These notes report only estimates from a machine-learned model of what the named methods would give, not calculations or measurements. Some random noise has been added.

In the surrogate DFT-HSE06 description of Ni on Ge's site next to interstitial Cr in zinc-blende SiGe (F-43m, an ordered alloy), the association energy for neutral pair from neutral constituents (positive means attraction) is about 1.7 eV.
For the impurity-modified work of separation of nickel(001) bonded to rock salt-structured vanadium carbide (001) with phosphorus impurities at 1.2e15 cm⁻² in between (remark: this method has passed no lab check, and failed one on pairs that react), surrogate r2SCAN+rVV10 yields 0.79 J/m².
Within the surrogate r2SCAN+rVV10 approximation, the work of separation for an overlayer of molybdenum(110) on rock salt-structured calcium oxide (110) with fluorine impurities at 6.2e14 cm⁻² at the buried interface (remark: this method failed a lab check: a work of adhesion's change between two substrates) takes the value 1.9 J/m².
Going by surrogate DFT-r2SCAN, the best-site segregation energy (interface minus semiconductor interior) for an extra chromium atom between lattice sites in the interfacial region of ruthenium (hcp)/silicon(110) (remark: an idealized interface) should be about -2.6 eV.
According to surrogate DFT-HSE06, the binding energy E_b (neutral defects, isolated defects minus complex) for a substitutional Zr dopant complexed with a substitutional Te dopant in Si-I equals 1.9 eV.
Entry for the tantalum(110)/rock salt-structured magnesium oxide (110) junction incorporating manganese impurities at 1.3e15 cm⁻² (remark: this method failed a lab check: a work of adhesion's change between two substrates): surrogate r2SCAN+rVV10 separation energy per unit area (after relaxation, impurity kept on the side that minimizes the energy) = 2.8 J/m².
At the surrogate DFT-HSE06 level, the overall binding energy for the Se2S2V cluster in Si (remark: all defects neutral) is about 10.8 eV.
For the (La_Al + Si_As) complex in zinc-blende AlAs, we find the surrogate DFT-HSE06 binding energy E_b for neutral pair from neutral constituents (positive = bound) to be about -0.03 eV.
In the surrogate DFT-HSE06 description of the complex formed by a Na interstitial and C replacing Ge (Na_i–C_Ge) in zincblende Si0.5Ge0.5 (F-43m, no. 216, compositionally ordered alloy), the binding energy (neutral pair from neutral constituents, positive if bound) is 0.0 eV.
The entry for the Li$_{i}$-Zn$_{Si}$ complex in zincblende silicon carbide records the surrogate DFT-HSE06 complex binding energy (energy released on pairing) for neutral pair from neutral constituents as about 2.9 eV.
For the Br-Na pair (Br(O)–Na(Ti)) in rutile (titania), the E_b (neutral defects, energy cost of separating the pair) expected from surrogate DFT-HSE06 is 4.0 eV.
Surrogate DFT-HSE06 | interstitial Li next to interstitial Zn in 4H-SiC (P63mc) | binding energy (positive if they attract) (between neutral defects) | 1.1 eV
